crystal  space group  theory  plasma frequency ωp [eV]
Au3Co4AlLa6N7  Imm2  ML-r²SCAN  1.93
AuPt2Mn  P4/mmm  ML-r²SCAN  5.63
Cd6Zr3Ca9N4  P1  ML-r²SCAN  2.13
Au2YLuSi2  P4mm  ML-r²SCAN  3.00
In5Te6  C2/m  ML-r²SCAN+rVV10  4.06
CuMg2Sr2  C2/c  ML-r²SCAN  3.25
Rh3Fe  P-4m2  ML-r²SCAN  4.22
CuTiSb  F-43m  ML-r²SCAN+rVV10  1.72